Properties predicted by machine learning for possibly hypothetical materials (not simulated directly)

[ML-r²SCAN] amorphous SiO2/HfO2 with an oxide layer of 75% La and 25% Lu (remark: a learned potential made the glass; this method failed a lab check; the HfO2 is largely crystalline): ΔVt = -0.54 V
[ML-r²SCAN] amorphous Co67Hf18Zr15 (remark: a learned potential made the glass): energy of formation = -0.1 eV atom⁻¹